Rough figures, taken from calculations and perturbed at random

Crystal, Space group, System, Method, Remark, Result
3C-SiC, -, vacancy on the C sublattice paired with O occupying one C site at nearest-neighbour distance, approximate HSE06, -, binding energy (positive if they attract) (O_C(+2) + v_C(+2) → O_C–v_C(+4)) -1.64 eV
polar orthorhombic HfO2, -, nearest-neighbour pair of a single H interstitial and a single Sr atom replacing Hf, approximate HSE06, the host may rearrange around Sr_Hf–H_i(+1), reaction energy gain for Sr_Hf(0) + H_i(+1) → Sr_Hf–H_i(+1) -0.21 eV
alpha-GaN, -, "N_i interstitial beside an extra, interstitial N atom", approximate HSE06, -, "complex binding energy, N_i(0) + N_i(0) → N_i–N_i(0) 1.58 eV"
wurtzite AlN, P63mc, nearest-neighbor pair of a vacancy on the nitrogen site and lithium substituting for aluminum, approximate HSE06, -, pair binding energy (Li_Al(0) + v_N(+2) → Li_Al–v_N(+2)) 2.67 eV
sapphire (Al2O3), -, C in place of one Al atom next to a Zn atom occupying an Al site, approximate HSE06, -, charge-neutral pair binding energy 4.94 eV